Estimated by a model fitted to DFT

anatase TiO2 [I41/amd], Lu on Ti's site next to Mo on Ti's site / estimated HSE (remark: shallow levels aren't counted) / acceptor ionization energy (-/0): 3.44 eV
wurtzite BeO [#186], defect pair of B on the Be site and Cl on the O site / surrogate HSE (remark: shallow levels aren't counted) / charge-state transition level (2-/0) referenced to the VBM: 7.48 eV
InGaZnO4 [#10], defect pair of Be on the In site and Ca on the In site, an ordered alloy / estimated HSE (remark: shallow levels aren't counted) / charge-state transition level (0/+) referenced to the VBM: 0.4 eV
tungstenite (WS2) [#194], defect pair of Ti on the W site and a W monovacancy / surrogate HSE / association energy (Ti(W)′′ + V(W)′ → (Ti(W)–V(W))′′′, energy released on pairing): -0.23 eV
4H-SiC [#186], defect pair of Pd on the C site and a Si monovacancy / ML-predicted HSE / association energy (Pd(C)× + V(Si)× → (Pd(C)–V(Si))×, energy released on pairing): 5.64 eV
GaAs, migration of the S(As)–V(As) pair, neutral charge state / estimated r²SCAN / migration barrier: 2.54 eV
β-Ga2O3, migration of the Te(O)–V(O) pair, neutral charge state / ML-estimated HSE / migration barrier: 3.73 eV
θ-Al2O3 [C2/m], Ba on Al's site next to interstitial Fe / surrogate HSE (remark: shallow levels aren't counted) / charge-state transition level (0/+) referenced to the VBM: 2.81 eV
α-quartz SiO2, N(i) migration, 3+ charge state / surrogate r²SCAN / migration barrier: 1.28 eV
GaN, defect pair of Ag on the Ga site and Ge on the Ga site / ML-HSE / association energy (Ag(Ga)′′ + Ge(Ga)• → (Ag(Ga)–Ge(Ga))′, energy released on pairing): 0.98 eV
baddeleyite-type HfO2, defect pair of Mn on the Hf site and a Li interstitial / ML-predicted HSE (remark: shallow levels aren't counted) / charge-state transition level (-/0) under the CBM: 3.2 eV
hexagonal La2O3 [P-3m1], Ge on La's site next to interstitial Be / surrogate HSE / association energy (neutral pair from neutral constituents, energy released on pairing): 1.88 eV
Cu2O [#224], defect pair of P on the O site and a Cu monovacancy / ML-HSE / association energy (P(O)′ + V(Cu)′ → (P(O)–V(Cu))′′, energy released on pairing): -0.2 eV
InP, defect pair of Ca on the In site and Cd on the In site / ML-HSE (remark: shallow levels aren't counted) / acceptor ionization energy (-/0): 0.1 eV
ZnSe, defect pair of Fe on the Zn site and a Se monovacancy / ML-HSE / association energy (Fermi level at the valence band maximum, energy released on pairing): -0.03 eV
tetragonal rutile SnO2, defect pair of Ag on the Sn site and a Sn monovacancy / estimated HSE / association energy (neutral pair from neutral constituents, energy released on pairing): 2.16 eV